Estimates for ideal, clean interfaces

With ML-r2SCAN+rVV10, we obtain for I4/mcm Ta2B(001) on Aem2 Bi2TeO5(100) (remark: this method failed a lab check: work of separation) a work of separation W_sep of 2.67 J/m^2.
With ML-r2SCAN+rVV10, we obtain for Pm-3m LaMg(111) on P4/nmm NdOBr(001) (remark: this method failed a lab check: work of separation) a work of separation W_sep of 0.53 J/m^2.
With ML-r2SCAN+rVV10, we obtain for P-3m1 Ti2O(0001) on Fm-3m InTe(111) a work of separation W_sep of 2.51 J/m^2.
Calculations on Fd-3m YIr2(110) on R-3c LaAlO3(11-20) with ML-r2SCAN+rVV10 (remark: this method failed a lab check: work of separation) yield a work of separation W_sep of 1.72 J/m^2.
Calculations on Im-3m Fe(100) on P63/mmc Pt2Si3(0001) with ML-r2SCAN+rVV10 yield a work of separation W_sep of 3.94 J/m^2.
Calculations on Imma BaAg2(011) on P63/mmc MoTe2(0001) with ML-r2SCAN+rVV10 (remark: this method failed a lab check: work of separation) yield a work of separation W_sep of 0.69 J/m^2.
With ML-r2SCAN+rVV10, we obtain for Fd-3m LuRh2(111) on P63/mmc Zr2InN(0001) a work of separation W_sep of 4.83 J/m^2.
Calculations on Pm-3m YB6(110) on Cmcm AgCuS(010) with ML-r2SCAN+rVV10 (remark: this method failed a lab check: work of separation) yield a work of separation W_sep of 1.52 J/m^2.
With ML-r2SCAN+rVV10, we obtain for P63/mmc Ti3Al(10-10) on Pm-3m YZn(100) a work of separation W_sep of 3.17 J/m^2.
With ML-r2SCAN+rVV10, we obtain for Cmcm ZrGe2(010) on Pm-3m CsPbCl3(110) (remark: this method failed a lab check: work of separation) a work of separation W_sep of 0.67 J/m^2.
With ML-r2SCAN+rVV10, we obtain for F-43m CuCl(111)A on Fm-3m Ar(111) a work of separation W_sep of 0.11 J/m^2.
Calculations on Pmmn Ag3Sn(001) on I41/amd Sn(100) with ML-r2SCAN+rVV10 yield a work of separation W_sep of 1.12 J/m^2.
With ML-r2SCAN+rVV10, we obtain for P63/mcm Zr5Si3(10-10) on Fm-3m Co(110) a work of separation W_sep of 4.23 J/m^2.
Calculations on Fm-3m Xe(110) on R-3m RbLuO2(0001) with ML-r2SCAN+rVV10 yield a work of separation W_sep of 0.16 J/m^2.
With ML-r2SCAN+rVV10, we obtain for Pnma TiSi(210) on P4/mmm CoPt(001) a work of separation W_sep of 4.13 J/m^2.
With ML-r2SCAN+rVV10, we obtain for Im-3m Mo(100) on P4/nmm ZrSiS(001) a work of separation W_sep of 2.5 J/m^2.
Calculations on Pm-3m TiRu(110) on Fd-3m Bi2Sn2O7(110) with ML-r2SCAN+rVV10 (remark: this method failed a lab check: work of separation) yield a work of separation W_sep of 2.52 J/m^2.
With ML-r2SCAN+rVV10, we obtain for Fm-3m Rh(110) on P63/mcm Y5Si3(0001) a work of separation W_sep of 4.39 J/m^2.
With ML-r2SCAN+rVV10, we obtain for Pnnm CrB4(100) on P4/nmm ThOS(001) (remark: this method failed a lab check: work of separation) a work of separation W_sep of 2.39 J/m^2.
Calculations on Pm-3m ThRh3(100) on Fm-3m Au(111) with ML-r2SCAN+rVV10 yield a work of separation W_sep of 3.16 J/m^2.
Calculations on I41/amd MoB(001) on I4/m Ta4N5(001) with ML-r2SCAN+rVV10 yield a work of separation W_sep of 3.78 J/m^2.
Calculations on Cmcm ScGe(001) on Pm-3m LaMg(111) with ML-r2SCAN+rVV10 yield a work of separation W_sep of 1.92 J/m^2.
Calculations on I41/amd Sn(110) on Cmcm BaZnOS(110) with ML-r2SCAN+rVV10 (remark: this method failed a lab check: work of separation) yield a work of separation W_sep of 1.03 J/m^2.
Calculations on Pm-3m HfRu(100) on P-4m2 CdZnTe2(100) [zincblende (110)] with ML-r2SCAN+rVV10 (remark: this method failed a lab check: work of separation) yield a work of separation W_sep of 2.18 J/m^2.